Q: What does ML-DFT-r2SCAN give for amorphous Zn45Ge27Sn19Hf9 oxide (remark: a learned potential made the glass)?
A: The zero-frequency dielectric constant is 12.9.

Q: What does ML-DFT-r2SCAN give for Sm2Y2Zr3Zn2 in No. 15?
A: The G-modulus is 29.4 GPa.

Task: estimate the ML-r²SCAN+rVV10 with HSE06 band edges result for an orthorhombic Sr3GeO (100)/orthorhombic Ca2Si (001) heterostructure, fit 2.
Answer: valence-band edge of Sr3GeO above that of Ca2Si 0.12 eV

Task: estimate the ML-r²SCAN with HSE06 band edges result for Fe on K's site in K4FeTe3 in Cc (in the growth that favours it most) (remark: further charges may be stable).
Answer: ΔH_f (E_F = E_VBM + E_g/2) 1.98 eV

Task: estimate the ML-DFT-HSE06 result for glassy S47As27Ge18Ga8 (remark: a learned potential made the glass).
Answer: predicted E_gap (excl. tail states) 2.24 eV

Q: What does ML-DFT-r2SCAN give for the neutral O vacancy (V_O) in CsY(SO4)2 in No. 157 (O-rich)?
A: The E_form is 2.87 eV.

Task: estimate the ML-HSE06+SOC result for In0.5Ga0.5As/InAs0.1875P0.8125 on GaSb(110) (remark: this method failed a lab check).
Answer: valence-band edge of In0.5Ga0.5As above that of InAs0.1875P0.8125 0.33 eV

Task: estimate the ML-DFT-r2SCAN result for Nb12BiSb2Te in No. 166.
Answer: predicted energy band gap 0.00 eV

Task: estimate the ML-DFT-r2SCAN result for Sc4AlN3 in P63/mmc.
Answer: G-modulus 112 GPa

Task: estimate the ML-HSE06+SOC result for the CdS0.375Se0.5625Te0.0625–MgSe0.25Te0.75 heterointerface grown on CdTe(001) (remark: this method failed a lab check).
Answer: conduction-band edge of MgSe0.25Te0.75 above that of CdS0.375Se0.5625Te0.0625 1.42 eV

Task: estimate the ML-DFT-r2SCAN result for Mn4SiAsP2 in Pmm2.
Answer: G-modulus 65 GPa

Task: estimate the ML-r²SCAN+rVV10 with HSE06 band edges result for a hexagonal NdGa2 (10-12)/rock-salt LiF (100) stack (remark: this method failed a lab check; 4f levels left out).
Answer: electron injection barrier 4.32 eV